Estimates, from a fitted model

Columns: ML-estimated bulk modulus [GPa]; ML-estimated coefficient of thermal expansion [10⁻⁶/K]
Ba6(ZnO3)5 = 95 15.7
CaF$_8$Cl$_2$O$_4$ = 12.7 34.8
La3Zn4 = 46.0 14.9
MgMnZnF$_8$ = 56 12.9
PdB$_4$O$_7$ = 180 5.3
Fe$_{2.925}$Ba$_{0.081}$Mg$_{0.069}$Al$_{1.9}$Si$_{0.9}$Ge$_{2.1}$O$_{12}$ = 170 5.9
Al$_{0.8}$Co$_{6.32}$W$_{0.792}$Ru$_{0.088}$ = 206 11.1
F3Sb5 = 32.1 19.7
Sr$_2$Ti$_6$O (P-3m1, trigonal) = 76 12.2
Sr$_5$V$_6$Cu$_4$O$_{24}$ = 73 9.2
Ge$_3$Ru$_7$ = 245 9.7
CrReB$_{10}$ = 252 5.9
Dy$_4$CdPd$_{0.9}$Ge$_{0.1}$ = 62 12.5
Zr$_{0.85}$Ce$_{0.15}$O$_2$ (P4$_2$/nmc, tetragonal) = 161 8.4
TlPb$_2$I$_5$ = 15.2 29.9
FeI$_3$ = 12.8 28.2
NaScGe2MoO9 = 76 6.6
B1.5Fe0.5Ir2O7 (Fd-3m) = 241 4.3
Zn0.97Mg0.03Te = 49.7 8.1